ML-r2SCAN meta-GGA gives a (010)-oriented surface of K2Bi2V2WO12 (C2/c, no. 15) an ionization potential (IP) of 6.18 eV. ML-r2SCAN meta-GGA predicts that a (230)-oriented surface of Al2FeSeO7 (P2_1/c, no. 14) has an ionization potential (IP) of 4.95 eV. ML-r2SCAN meta-GGA predicts that a (100)-oriented surface of ordered BeGe0.5Sn0.5N2 (P-4m2, no. 115) has an ionization potential (IP) of 5.59 eV. ML-r2SCAN meta-GGA gives a (110)-oriented surface of LiLuFeH6 (lithium lutetium iron hydride) (F-43m, no. 216) an ionization potential (IP) of 4.27 eV. ML-r2SCAN+rVV10 gives a (112)-oriented surface of Al6ZnTeAs4P2 (P-4m2, no. 115) an ionization potential (IP) of 5.61 eV. ML-r2SCAN meta-GGA gives a (100)-oriented surface of CLYB (I4/m, no. 87) an ionization potential (IP) of 6.91 eV. ML-r2SCAN meta-GGA gives a (13-41)-oriented surface of BaSi(BO3)2 (R-3c, no. 167) an ionization potential (IP) of 6.20 eV. ML-r2SCAN meta-GGA predicts that the (10-14) surface of KSmO2 (R-3m) (remark: 4f levels left out) has an ionization potential (IP) of 3.98 eV.